Q: What does ML-r2SCAN+rVV10 give for LiCu$_{2}$B$_{3}$S$_{6}$ (No. 122)?
A: The hole effective mass is 1.32 mₑ.

Q: What does ML-r²SCAN give for Sr$_{3}$Pt$_{7}$Al$_{2}$ (No. 166)?
A: The bulk modulus is 128 GPa.

Task: estimate the ML-r2SCAN+rVV10 with HSE06 band edges result for a vanadium aluminum carbide (0001) (P6$_{3}$/mmc) contact to Ba$_{5}$Ta$_{4}$O$_{15}$(0001) (P-3m1) (remark: this method failed a lab check).
Answer: barrier height Φ$_{Bn}$ 0.40 eV

Task: estimate the ML-HSE06 + SOC result for the junction between Si$_{0.6875}$Ge$_{0.28125}$Sn$_{0.03125}$ and zinc selenide on Si$_{0.75}$Ge$_{0.25}$(001) (remark: this method failed a lab check).
Answer: barrier height for holes going from Si$_{0.6875}$Ge$_{0.28125}$Sn$_{0.03125}$ to ZnSe 0.88 eV

Q: What does ML-r2SCAN+rVV10 give for Zn$_{5}$TeS$_{4}$ (001) (No. 119) (from the bulk band edges)?
A: The ionization energy is 5.31 eV.

Q: What does ML-HSE06 give for K$_{2}$NiF$_{6}$ (0001) (No. 166) (from the bulk band edges)?
A: The ionization energy is 9.39 eV.

Task: estimate the ML-r2SCAN+rVV10 result for the palladium(111)–CrB-type yttrium monosilicide (111) interface (remark: this method failed a lab check).
Answer: work of separation 3.89 J m⁻²

Q: What does ML-r2SCAN+rVV10 give for amorphous Zn62In18Sn13Al7 oxide (remark: a learned potential made the glass)?
A: The E is 105 GPa.